Estimates for ideal, clean interfaces

estimated r²SCAN+rVV10 gives Pm-3n Mo3Ge (100) on Fm-3m SrSe (100) (remark: this method failed a lab check: work of separation) a work per unit area to separate the interface into two free surfaces of 1.1 J/m^2. estimated r²SCAN+rVV10 gives Fd-3m Si (111) on R-3m SrUO4 (01-12) a work per unit area to separate the interface into two free surfaces of 2.9 J/m^2. estimated r²SCAN+rVV10 gives Fd-3m ScNi2 (111) on P2_1/c XeF3 (10-1) (remark: this method failed a lab check: work of separation) a work per unit area to separate the interface into two free surfaces of 8.3 J/m^2. estimated r²SCAN+rVV10 gives the interface between Cu (111) and La-ended La2SiO5 (010) (X1 oxyorthosilicate structure) (remark: this method failed a lab check: a work of adhesion's change between two substrates) a reversible work per unit area to separate the interface into two free surfaces of 0.9 J/m^2. estimated r²SCAN+rVV10 gives the interface between CuPd (110) and MoSi-ended Mo3Si (001) (A15 structure) (remark: this method has passed no lab check, and failed one on pairs that react) a reversible work per unit area to separate the interface into two free surfaces of 3.9 J/m^2. estimated r²SCAN+rVV10 predicts that F-43m GaAs (100) on Fd-3m Co3O4 (100) has a work per unit area to separate the interface into two free surfaces of 2.4 J/m^2. estimated r²SCAN+rVV10 predicts that P6_3/mmc Ti3AlC2 (0001) on Pm-3m PrMg (100) has a work per unit area to separate the interface into two free surfaces of 2.4 J/m^2. estimated r²SCAN+rVV10 gives P63/mmc Ti(0001) on Im-3m Li(111) a work per unit area to separate the interface into two free surfaces of 1.9 J/m^2. estimated r²SCAN+rVV10 gives Pm-3m TiRu(100) on Pm-3m MgPd(110) a work per unit area to separate the interface into two free surfaces of 3.1 J/m^2. estimated r²SCAN+rVV10 predicts that P3_121 IrGe4 (0001) on Im-3m Ta (100) has a work per unit area to separate the interface into two free surfaces of 4.2 J/m^2. estimated r²SCAN+rVV10 gives Cmcm BaPd (010) on Pm-3m Ti3AlC (110) a work per unit area to separate the interface into two free surfaces of 1.8 J/m^2. estimated r²SCAN+rVV10 predicts that Pbcn Mo2C (010) on I4/mcm Nb5Si3 (110) has a work per unit area to separate the interface into two free surfaces of 5.4 J/m^2. estimated r²SCAN+rVV10 gives Pnma SrCaSn (100) on Fm-3m Li2Te (110) a work per unit area to separate the interface into two free surfaces of 0.7 J/m^2. estimated r²SCAN+rVV10 predicts that P6_3/mmc Ru (10-10) on P6/mmm La10Si8O3 (10-10) has a work per unit area to separate the interface into two free surfaces of 3.9 J/m^2. estimated r²SCAN+rVV10 gives P6/mmm NbAu2 (10-10) on P2_12_12_1 BaSiO3 (001) (remark: this method failed a lab check: work of separation) a work per unit area to separate the interface into two free surfaces of 2 J/m^2. estimated r²SCAN+rVV10 predicts that P-3m1 CaMg2Sb2 (0001) on Pnnm InS (100) has a work per unit area to separate the interface into two free surfaces of 0.5 J/m^2. estimated r²SCAN+rVV10 predicts that R-3m NaTmS2 (10-14) on R-3 BiI3 (01-12) has a work per unit area to separate the interface into two free surfaces of 0.4 J/m^2. estimated r²SCAN+rVV10 predicts that I4_1md NbP (001) on Pm-3m ScRh3 (110) has a work per unit area to separate the interface into two free surfaces of 4.8 J/m^2. estimated r²SCAN+rVV10 predicts that Sc(0001) on Zr-ended SrZrO3(010) (orthorhombic perovskite structure) (remark: this method failed a lab check: a work of adhesion's change between two substrates) has a reversible work per unit area to separate the interface into two free surfaces of 1.9 J/m^2. estimated r²SCAN+rVV10 predicts that I4/mcm Cr5B3 (112) on P6/mmm MgB2 (0001) has a work per unit area to separate the interface into two free surfaces of 5.9 J/m^2. estimated r²SCAN+rVV10 predicts that the interface between Sr (001) and CaZrO3 (001) (orthorhombic perovskite structure) (remark: this method failed a lab check: a work of adhesion's change between two substrates) has a reversible work per unit area to separate the interface into two free surfaces of 0.8 J/m^2. estimated r²SCAN+rVV10 predicts that P4/mmm TiAlN2 (001) [rock salt (100)] on I4_1/amd CaCrO4 (101) (remark: this method failed a lab check: work of separation) has a work per unit area to separate the interface into two free surfaces of 2.5 J/m^2. estimated r²SCAN+rVV10 gives Pm-3m Pd3Sn (111) on I4_1/amd Sn (100) a work per unit area to separate the interface into two free surfaces of 2 J/m^2. estimated r²SCAN+rVV10 gives P6_3/mmc Ru (10-11) on Fd-3m YNi2 (111) a work per unit area to separate the interface into two free surfaces of 4 J/m^2.